Values estimated by a neural network for materials that may not exist:

Task: estimate the ML-r2SCAN+U and HSE06 result for Lu2NiO4 [Cccm].
Answer: static dielectric constant 14.4

Task: estimate the ML-r2SCAN+rVV10 result for CdCu$_3$SbS$_5$ [#20].
Answer: enthalpy of formation -0.36 eV per atom